Zr2SnCa3As6 (P-62m, hexagonal) by ML-DFT (r2SCAN) → ε″ (interband, 1 eV) 11.3
Ba3Ga3SbPt3 (P-1, triclinic) by ML-DFT (r2SCAN) → ε″ (interband, 1 eV) 24.3
Sc2PtSn2 (C2/m) by ML-DFT (r2SCAN) → ε″ (interband, 1 eV) 26.6
PtNi6Sc (P4/mmm, tetragonal) by ML-DFT (r2SCAN) → ε″ (interband, 1 eV) 46.3